Estimates, from a fitted model

# ML-estimated bandgap [eV]; ML-estimated bulk modulus K [GPa]; ML-estimated characteristic Debye temperature [K]; ML-estimated atomic volume [Å³]; ML-estimated microhardness [GPa]
B₀.₉₅K₀.₀₅N 4.81, 112, 910, 9.47, 24.7
Hg₀.₀₅In₀.₉₅Te₀.₁₂As₀.₈₈ 0.43, 56, 220, 28.5, 3.15
YbEuCuS3 1.79, 59, 260, 21.3, 2.30
In₀.₇PTi₀.₃ 0.84, 68, 290, 21.1, 5.3
AsN₃Zn₂ 2.85, 165, 550, 11.62, 11.3
KTa3Se2O12 3.98, 62, 310, 14.94, 5.2
Eu₂.₈Sr₀.₂Bi₄S₉ 1.09, 48.3, 210, 25.7, 1.48
Cd0.05In0.95Te0.02As0.98 0.53, 58, 240, 28.0, 3.62